Ba2CoSi2O7 in P-421m by ML-HSE06, on the structure from r2SCAN+U => electronic permittivity 2.89
Ag2ScAlO4 in P-3m1 by ML-DFT-HSE06 => electronic permittivity 4.83
BaCrThN4 in P21/m by ML-r2SCANh => electronic permittivity 5.83
Li3WN3 in Cc by ML-DFT-r2SCAN => electronic permittivity by r2SCAN 4.91